# Machine-learning estimates for known or invented materials (not simulated directly)

| Formula | Symmetry | Theory | Opaque-surface solar absorptance α_sol [%] |
|---|---|---|---|
| CrAg7Se2F2 | I4/mmm | ML-r2SCAN meta-GGA | 61 |